Surrogate-model predictions

According to surrogate r2SCAN+rVV10, Fm-3m Pd(110) on Pnma CaZrO3(001) (remark: this method failed a lab check: work of separation) has a work of separation of 1.56 J/m². According to surrogate r2SCAN+rVV10, Pm-3m HfIr3(100) on Fm-3m LaMg3(110) has a work of separation of 4 J/m². At the surrogate r2SCAN+rVV10 level, Ba2SnO4 (001) covered by ScPt3 (100) (remark: this method failed a lab check: work of separation) shows a work of separation of 1.96 J/m². At the surrogate r2SCAN+rVV10 level, KCuO2 (010) covered by Cu3Sn (021) (remark: this method failed a lab check: work of separation) shows a work of separation of 0.74 J/m². According to surrogate r2SCAN+rVV10, Ti(0001) on Li-ended LiAlO2(101) (γ-LiAlO2 structure) (remark: this method failed a lab check: a work of adhesion's change between two substrates) has a work of separation of 1.35 J/m². At the surrogate r2SCAN+rVV10 level, Fdd2 Au2O3(110) on Pnma LaGaO3(110) shows a work of separation of 1.93 J/m². At the surrogate r2SCAN+rVV10 level, the La (111)–MoO2 (100) interface (remark: this method has passed no lab check, and failed one on pairs that react) shows a work of separation of 2.57 J/m². At the surrogate r2SCAN+rVV10 level, the Mg (0001)–CdF2 (111) interface (remark: this method failed a lab check: a work of adhesion's change between two substrates) shows a work of separation of 1.69 J/m². At the surrogate r2SCAN+rVV10 level, Pd3Sn (111) covered by In (001) shows a work of separation of 2.32 J/m². According to surrogate r2SCAN+rVV10, cubic GeTe (100) covered by TiAlN2 (110) [rock salt (100)] (remark: this method failed a lab check: work of separation) has a work of separation of 1.26 J/m². At the surrogate r2SCAN+rVV10 level, NaBr (100) covered by NiSi (001) (remark: this method failed a lab check: work of separation) shows a work of separation of 0.39 J/m². According to surrogate r2SCAN+rVV10, Cu3TaSe4 (110) covered by NdHg (110) (remark: this method failed a lab check: work of separation) has a work of separation of 1.43 J/m².